# Predictions of a model fitted to DFT for real and hypothetical materials

Calculations on CaO(100) [Fm-3m] on top of MoS2(0001) [R3m] with ML-r²SCAN+rVV10 (remark: this method failed a lab check) yield a work of interfacial separation of 0.42 J/m².
With ML-r²SCAN+rVV10, we obtain for SiO2(001) [P4_12_12] on top of Bi2O2Se(103) [I4/mmm] (remark: this method failed a lab check) a work of interfacial separation of 1.74 J/m².
Calculations on Pnma Sb2S3(100) on I-42d AgGaSe2(101) with ML-r²SCAN+rVV10 (remark: this method failed a lab check) yield a work of interfacial separation of 0.29 J/m².
Calculations on YPt2(111) [Fd-3m] on top of Rb2Se(111) [Fm-3m] with ML-r²SCAN+rVV10 (remark: this method failed a lab check) yield a work of interfacial separation of 0.86 J/m².
With ML-r²SCAN+rVV10, we obtain for WSe2(0001) [P6_3/mmc] on top of LiGa(111) [Fd-3m] (remark: this method failed a lab check) a work of interfacial separation of 0.50 J/m².
Calculations on CuAl(001) [C2/m] on top of ZrIr3(100) [Pm-3m] with ML-r²SCAN+rVV10 (remark: this method failed a lab check) yield a work of interfacial separation of 5.34 J/m².
Calculations on NbAu2(10-10) [P6/mmm] on top of Au(100) [Fm-3m] with ML-r²SCAN+rVV10 (remark: this method failed a lab check) yield a work of interfacial separation of 3.80 J/m².
With ML-r²SCAN+rVV10, we obtain for SiGe(110) [F-43m] on top of Na2PtO2(001) [Immm] (remark: this method failed a lab check) a work of interfacial separation of 0.52 J/m².